Machine-learning estimates, not calculations

crystal, symmetry, case, functional, remark, result
wurtzite gallium mononitride, "P63mc, No. 186", nitrogen interstitial neighboring a lithium interstitial (N_i–Li_i), ML-estimated HSE06, -, E_bind for neutral defects (positive = bound) 2 eV
diamond cubic elemental silicon, "Fd-3m, No. 227", magnesium-vacancy complex (V_Si–Mg_Si), ML-estimated HSE06, -, E_bind for Mg_Si^{-} + V_Si^{0} → (Mg_Si-V_Si)^{-} (positive = bound) 2.47 eV
4H-carborundum, -, sulfur atom occupying a silicon lattice site neighboring a fluorine atom occupying a silicon lattice site (S_Si–F_Si), estimated HSE06, shallow levels aren't counted, charge-state transition level (+/0) referenced to the VBM 2.11 eV
h-boron nitride, -, oxygen atom occupying a nitrogen lattice site neighboring an iron atom occupying a boron lattice site (O_N–Fe_B), ML-HSE06, shallow levels aren't counted, charge-state transition level (-/2-) referenced to the VBM 5.47 eV
cubic yttrium(III) oxide, -, indium atom occupying an yttrium lattice site neighboring a boron atom occupying an yttrium lattice site (In_Y–B_Y), estimated HSE06, shallow levels aren't counted, charge-state transition level (2-/3-) referenced to the VBM 5.52 eV
α-quartz silicon(IV) oxide, -, calcium atom occupying a silicon lattice site neighboring a boron atom occupying a silicon lattice site (Ca_Si–B_Si), ML-estimated HSE06, -, E_bind for Fermi level at the valence band maximum (positive = bound) 1.76 eV
cassiterite (tin(IV) oxide), -, iron interstitial neighboring a calcium atom occupying a tin lattice site (Fe_i–Ca_Sn), ML-HSE06, shallow levels aren't counted, charge-state transition level (2+/+) under the CBM 2.53 eV
wurtzite zinc monoxide, -, "diffusion of the Ge_Zn-V_Zn complex, q = 0", surrogate r2SCAN, -, migration barrier 1.62 eV
c-indium sesquioxide, -, selenium atom occupying an oxygen lattice site neighboring a nitrogen atom occupying an oxygen lattice site (Se_O–N_O), ML-predicted HSE06, shallow levels aren't counted, charge-state transition level (+/-) referenced to the VBM 2.21 eV
zinc-blende ZnSe, F-43m, Cl on Se's site next to Ga on Zn's site, estimated HSE06, -, E_bind for Cl_Se^{+} + Ga_Zn^{-} → (Cl_Se-Ga_Zn)^{0} (positive = bound) 0.94 eV
zinc-blende InP, F-43m, Mg on In's site next to Zr on In's site, ML-estimated HSE06, -, E_bind for Mg_In^{-} + Zr_In^{+} → (Mg_In-Zr_In)^{0} (positive = bound) 0.28 eV
zinc-blende ZnTe, -, "diffusion of the Mo_Zn-V_Zn complex, q = -3", surrogate HSE06, -, migration barrier 1.5 eV